## amorphous HfSiO$_4$ with a BiCu overlayer
ML-DFT-r2SCAN results
remark: a learned potential made the glass; this method failed a lab check
effective work function: 4.5 eV

## Be3Mo on amorphous HfO2
ML-DFT-r2SCAN results
remark: a learned potential made the glass; this method failed a lab check
effective work function: 3.7 eV

## crystalline Ti3MnN4 on amorphous Al2O3 with 2 O/nm² between them
ML-DFT-r2SCAN results
remark: a learned potential made the glass; this method failed a lab check
effective work function: 4.5 eV

## amorphous HfO$_2$ with a Mo$_3$V overlayer
ML-DFT-r2SCAN results
remark: a learned potential made the glass; this method failed a lab check
effective work function: 3.8 eV

## amorphous HfO$_2$ with a crystalline TiAlC$_2$ overlayer
ML-DFT-r2SCAN results
remark: a learned potential made the glass; this method failed a lab check
effective work function: 3.6 eV

## amorphous HfSiO$_4$ with a crystalline Zr$_3$Mo overlayer
ML-DFT-r2SCAN results
remark: a learned potential made the glass; this method failed a lab check
effective work function: 3.9 eV

## amorphous SiO$_2$ with a PdRu overlayer
ML-DFT-r2SCAN results
remark: a learned potential made the glass; this method failed a lab check
effective work function: 4.5 eV

## amorphous HfSiO$_4$ with a V$_3$Ni overlayer
ML-DFT-r2SCAN results
remark: a learned potential made the glass; this method failed a lab check
effective work function: 4.2 eV